Approximate values from a learned model for possibly hypothetical materials (not calculations)

Ga2Ir(170) surface (Cmcm); ML-r²SCAN; E_vac − E_F: 4.55 eV